Source of all values: a machine-learned model estimating the named method's output, not calculations or measurements. Some random noise has been added.

The predicted segregation energy (negative when the best interface site is more stable than a site inside the semiconductor) for Te occupying one Si site in the interfacial region of Pt₂Ge/Si(111) (remark: an idealized interface), using ML-r2SCAN, is -1.9 eV.
Using ML-r2SCAN, we find that the interfacial segregation energy (energy at the preferred interface site, taking the semiconductor interior as zero) for the Ni_i defect at the plane of contact between HfRh and Si(111) (remark: an idealized interface) is about -1.35 eV.
Q: What is the ML-r2SCAN dopant segregation energy (best interface site relative to the semiconductor interior, negative if the interface is preferred) for the Ga-on-Si substitution at the Si(110) face beneath a layer of IrO₂ (remark: an idealized interface)? A: -1.1 eV.
System: a C–Pt defect pair (C<sub>O</sub>–Pt<sub>i</sub>) in anatase titanium dioxide; functional: ML-HSE06; binding energy for neutral pair from neutral constituents (energy released on pairing): 3.5 eV.
Property: segregation energy (energy change on moving the dopant from inside the semiconductor to its most stable interface site); system: interstitial Co at the interface of Ni₄B₃ on Si(001) (remark: an idealized interface); ML-r2SCAN value: about -2.6 eV.
